Surrogate-model predictions

cubic ZrO₂(111) on top of La₂O₂S(0001) / ML-predicted r2SCAN+rVV10 / ideal work of separation: 0.98 J/m2
TiW(110) [bcc (110)] on top of Ir₃Ge₇(110) / ML-predicted r2SCAN+rVV10 / ideal work of separation: 3.9 J/m2
Cu(001) in contact with Ga-terminated Ti₂GaC(0001) / ML-predicted r2SCAN+rVV10 (remark: this method has passed no lab check, and failed one on pairs that react) / ideal work of separation: 3.19 J/m2
Fm-3m RbH(110) on F-43m CdSe(110) / ML-predicted r2SCAN+rVV10 / ideal work of separation: 1.07 J/m2
RbErS₂(10-14) on top of InAs(110) / ML-predicted r2SCAN+rVV10 / ideal work of separation: 0.47 J/m2
Cu₂SnTe₃(010) on top of Au(110) / ML-predicted r2SCAN+rVV10 / ideal work of separation: 1.08 J/m2
ZrNi₃(0001) on top of Li₂S(111) / ML-predicted r2SCAN+rVV10 (remark: this method failed a lab check: work of separation) / ideal work of separation: 0.89 J/m2
Fm-3m Pd(110) on P-6m2 GaSe(0001) / ML-predicted r2SCAN+rVV10 (remark: this method failed a lab check: work of separation) / ideal work of separation: 1.15 J/m2
tetragonal GeO₂(101) on top of BaTe₃(100) / ML-predicted r2SCAN+rVV10 / ideal work of separation: 0.73 J/m2
BaAg₂(011) on top of AgAlTe₂(110) / ML-predicted r2SCAN+rVV10 (remark: this method failed a lab check: work of separation) / ideal work of separation: 0.9 J/m2
YScO₃(100) on top of ZrGeTe₄(010) / ML-predicted r2SCAN+rVV10 / ideal work of separation: 0.39 J/m2
AgMg(110) in contact with Ta-terminated tungsten carbide-structured TaN(0001) / ML-predicted r2SCAN+rVV10 (remark: this method has passed no lab check, and failed one on pairs that react) / ideal work of separation: 3.53 J/m2
TiN(100) on top of NiSb₂(101) / ML-predicted r2SCAN+rVV10 / ideal work of separation: 0.95 J/m2
CdF₂(111) on top of SnS₂(0001) / ML-predicted r2SCAN+rVV10 / ideal work of separation: 0.33 J/m2
Pd(111) on top of Mn₂Au(001) / ML-predicted r2SCAN+rVV10 / ideal work of separation: 3.8 J/m2
SrHfO₃(010) on top of BiOI(001) / ML-predicted r2SCAN+rVV10 / ideal work of separation: 0.49 J/m2
Fm-3m Au(111) on C2/m BiSe2(100) / ML-predicted r2SCAN+rVV10 (remark: this method failed a lab check: work of separation) / ideal work of separation: 0.79 J/m2
PdCoO₂(0001) on top of NbTe₂(20-1) / ML-predicted r2SCAN+rVV10 / ideal work of separation: 2.43 J/m2
TlF₃(010) on top of GeS(100) / ML-predicted r2SCAN+rVV10 / ideal work of separation: 0.6 J/m2
CdTe(110) on top of ZrGeTe₄(010) / ML-predicted r2SCAN+rVV10 / ideal work of separation: 0.17 J/m2
CuAu(101) in contact with BeAl₂O₄(100) / ML-predicted r2SCAN+rVV10 (remark: this method failed a lab check: a work of adhesion's change between two substrates) / ideal work of separation: 1.34 J/m2
YB₄(100) on top of NaYS₂(0001) / ML-predicted r2SCAN+rVV10 (remark: this method failed a lab check: work of separation) / ideal work of separation: 1.23 J/m2
Fddd TiGe2(111) on Fm-3m HoS(100) / ML-predicted r2SCAN+rVV10 / ideal work of separation: 1.22 J/m2
P63/mmc Ti3Al(0001) on Pm-3m LaMg(110) / ML-predicted r2SCAN+rVV10 / ideal work of separation: 2.53 J/m2